Estimates, from a fitted model

For each compound: ML-estimated band gap [electron volts]; ML-estimated Young modulus [GPa]
Zn0.1Mg0.9S: 4.75 117
Bi0.03Gd0.97Al3B4O12: 6.81 230
Ir0.91Se1.97S0.03: 0.80 121
LiErS2: 3.59 82
CrHgSr2O6: 1.93 67
Gd(InSe2)3: 1.06 52
WS0.3Se1.7: 1.71 90
KTb2Ag3Se5: 1.72 58
BaIn2SiS6: 3.10 51
CsFeS1.9Se0.1O8: 2.54 59
Ba2.2Sr0.8AlHO4 (Pnma): 4.75 104
Au2Ni2Rh0.9Ti0.1F12: 2.16 53
K0.8Fe1.6O1.4Se0.6: 1.26 69
Cd0.25Pd0.75Cl2 (Pnnm, orthorhombic): 2.02 26.9
ScAgS2: 2.07 71
Zn0.05Hg0.95S: 1.33 38.9
Mn2S4C5O6: 3.75 27.1
Ba2GeSe1.82Te2.18: 1.40 35.2
Mn3SeO6: 2.98 91
SrNaH3Pd: 2.18 63
Cu2SnTe2.8S0.2: 0.44 52
AuI0.1Cl0.9: 2.65 10.4
K2SnPtF6: 2.55 36.3
Gd0.49Sc1.51Se3: 1.04 84